Q: What does ML-DFT-r2SCAN give for Ba₂RuPtIn₄ (space group Amm2, no. 38)?
A: The reflectivity (650 nm) is 53 %.